{"compound": "intermetallic Ba₂Cu", "space_group": "Pnma", "method": "ML-r²SCAN+rVV10", "remark": "without LO-TO splitting", "ω_max(Γ) [1/cm]": 132}
{"compound": "Li5Sc6Ta5O24", "space_group": "P1", "method": "ML-r²SCAN0", "remark": "without LO-TO splitting", "ω_max(Γ) [1/cm]": 889}